Surrogate-model predictions

{"formula": "HfZrO4", "sg": "Pc", "case": "Ge on Zr's site next to Mg on Hf's site, an ordered alloy", "xc": "estimated HSE", "association energy for (Ge_Zr-Mg_Hf)⁺¹ formed from Ge_Zr⁰ + Mg_Hf⁺¹ (isolated defects minus complex) [eV]": 0.85}
{"formula": "θ-Al2O3", "sg": "C2/m", "case": "S on O's site next to interstitial C", "xc": "surrogate HSE", "association energy for (S_O-C_i)⁰ formed from S_O⁰ + C_i⁰ (isolated defects minus complex) [eV]": 0.39}
{"formula": "MgO", "case": "P at the O position complexed with Ga at the Mg position", "xc": "ML-predicted HSE", "association energy for Fermi level at the conduction band minimum (isolated defects minus complex) [eV]": 0.51}
{"formula": "cubic BAs", "case": "missing As atom complexed with Hf at the B position", "xc": "estimated HSE", "association energy for (Hf_B-V_As)⁰ formed from Hf_B⁺¹ + V_As⁻¹ (isolated defects minus complex) [eV]": 2.42}
{"formula": "β-Si3N4", "case": "C at the Si position complexed with C at the N position", "xc": "ML-predicted HSE", "association energy for (C_N-C_Si)⁺² formed from C_N⁺¹ + C_Si⁺¹ (isolated defects minus complex) [eV]": 2.22}
{"formula": "zinc-blende BN", "case": "F at the N position complexed with F at the N position", "xc": "surrogate HSE", "association energy for neutral pair from neutral constituents (isolated defects minus complex) [eV]": 1.8}
{"formula": "cubic CaF2", "sg": "Fm-3m, no. 225", "case": "Mg at the Ca position complexed with Al at the Ca position", "xc": "ML-predicted HSE", "association energy for neutral pair from neutral constituents (isolated defects minus complex) [eV]": 0.32}
{"formula": "wurtzite BeO", "sg": "P63mc", "case": "interstitial N next to interstitial vanadium (V, which isn't a vacancy)", "xc": "ML-estimated HSE", "association energy for Fermi level at the conduction band minimum (isolated defects minus complex) [eV]": -0.74}
{"formula": "4H-SiC", "case": "Se at the Si position complexed with B at the Si position", "xc": "estimated HSE", "association energy for Fermi level at the conduction band minimum (isolated defects minus complex) [eV]": 0.26}
{"formula": "zinc-blende GaAs", "sg": "F-43m", "case": "Be on Ga's site next to interstitial F", "xc": "ML-estimated HSE", "association energy for neutral pair from neutral constituents (isolated defects minus complex) [eV]": 1.03}
{"formula": "GaP", "case": "Fe interstitial defect complexed with N at the P position", "xc": "surrogate HSE", "association energy for (N_P-Fe_i)⁰ formed from N_P⁰ + Fe_i⁰ (isolated defects minus complex) [eV]": 0.2}
{"formula": "monoclinic Ga2O3", "case": "F interstitial defect complexed with Al at the Ga position", "xc": "surrogate HSE", "association energy for (Al_Ga-F_i)⁺¹ formed from Al_Ga⁰ + F_i⁺¹ (isolated defects minus complex) [eV]": 0.13}
{"formula": "Si", "case": "Co interstitial defect complexed with a C interstitial defect", "xc": "estimated HSE", "association energy for neutral pair from neutral constituents (isolated defects minus complex) [eV]": 1.56}
{"formula": "polar orthorhombic HfO2", "sg": "Pca21, no. 29", "case": "vanadium interstitial defect complexed with Sr at the Hf position", "xc": "estimated HSE", "association energy for (Sr_Hf-vanadium_i)⁻³ formed from Sr_Hf⁻² + vanadium_i⁻¹ (isolated defects minus complex) [eV]": 0.19}
{"formula": "2H-WSe2", "sg": "P63/mmc", "case": "As on W's site next to In on W's site", "xc": "surrogate HSE", "association energy for (As_W-In_W)⁻² formed from As_W⁻¹ + In_W⁻¹ (isolated defects minus complex) [eV]": -0.13}
{"formula": "diamond-cubic Ge", "sg": "Fd-3m", "case": "O on Ge's site next to S on Ge's site", "xc": "ML-HSE", "association energy for (O_Ge-S_Ge)⁺² formed from O_Ge⁺¹ + S_Ge⁺¹ (isolated defects minus complex) [eV]": 2.27}